{"formula": "Si0.25Ge0.75/Si0.9375Sn0.0625 interface, coherently strained to (001)-oriented Si0.25Ge0.75", "xc": "ML-HSE06 with spin–orbit coupling", "remark": "this method failed a lab check", "valence band offset ΔE_v (positive if lower in Si0.9375Sn0.0625) [eV]": 0.33}
{"formula": "InAs0.125P0.875/InAs0.8125Sb0.1875 on AlSb(110)", "xc": "ML-HSE06 with spin–orbit coupling", "remark": "this method failed a lab check", "valence band offset ΔE_v (positive if lower in InAs0.8125Sb0.1875) [eV]": -0.36}
{"formula": "Hg0.0625Mg0.9375S/In0.75Al0.25P interface, coherently strained to (110)-oriented Ge", "xc": "ML-HSE06 with spin–orbit coupling", "remark": "this method failed a lab check", "valence band offset ΔE_v (positive if lower in In0.75Al0.25P) [eV]": -1.83}
{"formula": "Al0.5Ga0.5As0.5P0.5/Si0.71875Ge0.28125 interface, coherently strained to (001)-oriented Si0.75Ge0.25", "xc": "ML-HSE06 with spin–orbit coupling", "remark": "this method failed a lab check", "valence band offset ΔE_v (positive if lower in Si0.71875Ge0.28125) [eV]": -0.36}
{"formula": "InAs0.9375Sb0.0625/In0.5Al0.5As interface, coherently strained to (001)-oriented GaP", "xc": "ML-HSE06 with spin–orbit coupling", "remark": "this method failed a lab check", "valence band offset ΔE_v (positive if lower in In0.5Al0.5As) [eV]": 0.57}
{"formula": "In0.8125Ga0.1875As/InAs0.6875P0.3125 interface, coherently strained to (110)-oriented In0.8125Ga0.1875As", "xc": "ML-HSE06 with spin–orbit coupling", "remark": "this method failed a lab check", "valence band offset ΔE_v (positive if lower in InAs0.6875P0.3125) [eV]": 0.10}
{"formula": "InP/In0.6875Ga0.3125As0.9375Sb0.0625 on InP(001)", "xc": "ML-HSE06 with spin–orbit coupling", "remark": "this method failed a lab check", "valence band offset ΔE_v (positive if lower in In0.6875Ga0.3125As0.9375Sb0.0625) [eV]": -0.59}
{"formula": "Al0.3125Ga0.6875N/Mg0.1875Zn0.8125O on ZnO(10−10)", "xc": "ML-HSE06 with spin–orbit coupling", "remark": "this method failed a lab check", "valence band offset ΔE_v (positive if lower in Mg0.1875Zn0.8125O) [eV]": -0.01}
{"formula": "Ge0.96875Sn0.03125/AlAs0.875Sb0.125 on InP(110)", "xc": "ML-HSE06 with spin–orbit coupling", "remark": "this method failed a lab check", "valence band offset ΔE_v (positive if lower in AlAs0.875Sb0.125) [eV]": 0.98}
{"formula": "aluminum arsenide/InP0.8125Sb0.1875 interface, coherently strained to (001)-oriented In0.875Al0.125As", "xc": "ML-HSE06 with spin–orbit coupling", "remark": "this method failed a lab check", "valence band offset ΔE_v (positive if lower in InP0.8125Sb0.1875) [eV]": -0.20}
{"formula": "Hg0.25Zn0.75S0.5Te0.5/Zn0.5625Cd0.4375S interface, coherently strained to (001)-oriented Si0.96875Sn0.03125", "xc": "ML-HSE06 with spin–orbit coupling", "remark": "this method failed a lab check", "valence band offset ΔE_v (positive if lower in Zn0.5625Cd0.4375S) [eV]": 1.34}
{"formula": "Al0.25Ga0.75As/In0.9375Ga0.0625As on GaSb(001)", "xc": "ML-HSE06 with spin–orbit coupling", "remark": "this method failed a lab check", "valence band offset ΔE_v (positive if lower in In0.9375Ga0.0625As) [eV]": 0.19}
{"formula": "In0.25Ga0.75As/InAs0.9375Sb0.0625 interface, coherently strained to (001)-oriented GaAs", "xc": "ML-HSE06 with spin–orbit coupling", "remark": "this method failed a lab check", "valence band offset ΔE_v (positive if lower in InAs0.9375Sb0.0625) [eV]": -0.35}
{"formula": "AlSb/In0.6875Ga0.3125As0.4375Sb0.5625 on GaSb(110)", "xc": "ML-HSE06 with spin–orbit coupling", "remark": "this method failed a lab check", "valence band offset ΔE_v (positive if lower in In0.6875Ga0.3125As0.4375Sb0.5625) [eV]": -0.27}
{"formula": "In0.5Ga0.5As/AlAs0.875Sb0.125 interface, coherently strained to (001)-oriented In0.625Al0.375As", "xc": "ML-HSE06 with spin–orbit coupling", "remark": "this method failed a lab check", "valence band offset ΔE_v (positive if lower in AlAs0.875Sb0.125) [eV]": 0.24}
{"formula": "ZnS0.9375Se0.0625/AlAs0.3125P0.6875 interface, coherently strained to (110)-oriented Zn0.5Mg0.5S", "xc": "ML-HSE06 with spin–orbit coupling", "remark": "this method failed a lab check", "valence band offset ΔE_v (positive if lower in AlAs0.3125P0.6875) [eV]": -0.82}
{"formula": "In0.5Ga0.5As0.25P0.75/Al0.75Ga0.25As interface, coherently strained to (001)-oriented InP", "xc": "ML-HSE06 with spin–orbit coupling", "remark": "this method failed a lab check", "valence band offset ΔE_v (positive if lower in Al0.75Ga0.25As) [eV]": 0.06}
{"formula": "aluminum arsenide/In0.125Al0.875As interface, coherently strained to (110)-oriented Al0.375Ga0.625As", "xc": "ML-HSE06 with spin–orbit coupling", "remark": "this method failed a lab check", "valence band offset ΔE_v (positive if lower in In0.125Al0.875As) [eV]": -0.14}
{"formula": "GaAs0.5625Sb0.4375/Zn0.3125Mg0.6875S0.8125Te0.1875 on Si0.5Ge0.5(001)", "xc": "ML-HSE06 with spin–orbit coupling", "remark": "this method failed a lab check", "valence band offset ΔE_v (positive if lower in Zn0.3125Mg0.6875S0.8125Te0.1875) [eV]": 1.84}
{"formula": "ZnS0.125Se0.875/ZnS0.25Se0.75 interface, coherently strained to (110)-oriented Al0.9375Ga0.0625As", "xc": "ML-HSE06 with spin–orbit coupling", "remark": "this method failed a lab check", "valence band offset ΔE_v (positive if lower in ZnS0.25Se0.75) [eV]": 0.04}
{"formula": "Si0.53125Ge0.46875/Si0.4375Ge0.5625 interface, coherently strained to (001)-oriented Ge", "xc": "ML-HSE06 with spin–orbit coupling", "remark": "this method failed a lab check", "valence band offset ΔE_v (positive if lower in Si0.4375Ge0.5625) [eV]": -0.05}
{"formula": "In0.4375Ga0.5625Sb/In0.5625Al0.375Ga0.0625As interface, coherently strained to (001)-oriented GaSb", "xc": "ML-HSE06 with spin–orbit coupling", "remark": "this method failed a lab check", "valence band offset ΔE_v (positive if lower in In0.5625Al0.375Ga0.0625As) [eV]": 0.78}
{"formula": "In0.125Al0.375Ga0.5P/In0.1875Ga0.8125P on GaP(001)", "xc": "ML-HSE06 with spin–orbit coupling", "remark": "this method failed a lab check", "valence band offset ΔE_v (positive if lower in In0.1875Ga0.8125P) [eV]": -0.23}
{"formula": "GaP0.9375Sb0.0625/Al0.4375Ga0.5625As0.4375P0.5625 interface, coherently strained to (001)-oriented GaP", "xc": "ML-HSE06 with spin–orbit coupling", "remark": "this method failed a lab check", "valence band offset ΔE_v (positive if lower in Al0.4375Ga0.5625As0.4375P0.5625) [eV]": 0.18}
{"formula": "Si0.84375Ge0.15625/Si0.78125Ge0.21875 interface, coherently strained to (001)-oriented Si0.25Ge0.75", "xc": "ML-HSE06 with spin–orbit coupling", "remark": "this method failed a lab check", "valence band offset ΔE_v (positive if lower in Si0.78125Ge0.21875) [eV]": -0.03}
{"formula": "Si0.59375Ge0.28125Sn0.125/silicon interface, coherently strained to (001)-oriented Si0.5Ge0.5", "xc": "ML-HSE06 with spin–orbit coupling", "remark": "this method failed a lab check", "valence band offset ΔE_v (positive if lower in Si) [eV]": 0.47}
{"formula": "germanium/gallium antimonide interface, coherently strained to (001)-oriented GaAs", "xc": "ML-HSE06 with spin–orbit coupling", "remark": "this method failed a lab check", "valence band offset ΔE_v (positive if lower in GaSb) [eV]": -0.51}
{"formula": "Si0.46875Ge0.53125/Si0.28125Ge0.71875 interface, coherently strained to (110)-oriented GaAs", "xc": "ML-HSE06 with spin–orbit coupling", "remark": "this method failed a lab check", "valence band offset ΔE_v (positive if lower in Si0.28125Ge0.71875) [eV]": -0.11}
{"formula": "Cd0.375Mg0.625Te/magnesium telluride interface, coherently strained to (110)-oriented Hg0.625Zn0.375Te", "xc": "ML-HSE06 with spin–orbit coupling", "remark": "this method failed a lab check", "valence band offset ΔE_v (positive if lower in MgTe) [eV]": 0.32}
{"formula": "In0.0625Al0.5Ga0.4375N/In0.1875Ga0.8125N interface, coherently strained to (0001)-oriented ZnO", "xc": "ML-HSE06 with spin–orbit coupling", "remark": "this method failed a lab check", "valence band offset ΔE_v (positive if lower in In0.1875Ga0.8125N) [eV]": -0.41}
{"formula": "Al0.25Ga0.75N/In0.25Al0.5Ga0.25N interface, coherently strained to (0001)-oriented GaN", "xc": "ML-HSE06 with spin–orbit coupling", "remark": "this method failed a lab check", "valence band offset ΔE_v (positive if lower in In0.25Al0.5Ga0.25N) [eV]": -0.14}
{"formula": "Al0.125Ga0.875Sb/Cd0.6875Mg0.3125Se0.8125Te0.1875 interface, coherently strained to (001)-oriented InAs", "xc": "ML-HSE06 with spin–orbit coupling", "remark": "this method failed a lab check", "valence band offset ΔE_v (positive if lower in Cd0.6875Mg0.3125Se0.8125Te0.1875) [eV]": 1.42}